Estimated by a model fitted to DFT

Formula  Space group  Case  Functional  Result
YF3  -  interstitial Cu atoms, q = +2, orthorhombic  surrogate r2SCAN  migration barrier 1.61 eV
CaF2  Fm-3m  tantalum migration by the vacancy mechanism, fluorite-type, on Ca's site, paired with a vacancy of Ca, charge -2  surrogate r2SCAN  energy barrier for diffusion (excluding formation) 2.38 eV
Ni  -  vacancy-mediated Bi_Ni (V_Ni partner), fcc  estimated r2SCAN  diffusion barrier 1.45 eV
Si  -  interstitial vanadium diffusion, charge state +1  ML-estimated DFT-r2SCAN  migration barrier 1.16 eV
Ga2O3  C2/m  La_Ga with a neighbouring V_Ga in charge state -3, β-phase  ML-estimated r2SCAN  migration enthalpy 2.36 eV
TiO2  P42/mnm  Re migration by the vacancy mechanism, rutile, on Ti's site, paired with a vacancy of Ti, charge -1  ML-HSE06  migration enthalpy 2.73 eV
Si2N2O  Cmc21  interstitially diffusing C, q = +4, orthorhombic  surrogate r2SCAN  migration barrier 1.83 eV
SnO  P4/nmm  migration of interstitial tantalum, tetragonal, charge 0  ML-predicted HSE06  hopping barrier for long-range diffusion 1.18 eV
LiTaO3  R3c  Ge on interstitial sites, q = 0, rhombohedral  ML-predicted HSE06  long-range migration barrier 0.78 eV
GaN  P63mc  strontium hopping via vacancies, wurtzite, on Ga's site, paired with a vacancy of Ga, charge -4  estimated HSE06  energy barrier for diffusion (excluding formation) 2.64 eV
HfO2  Pca21  substitutional C on the O sublattice diffusing with a O vacancy in charge state +2, polar orthorhombic  estimated r2SCAN  migration barrier 1.39 eV
InP  F-43m  W migration by the interstitial mechanism, zinc-blende, charge +2  ML-estimated r2SCAN  migration energy 1.31 eV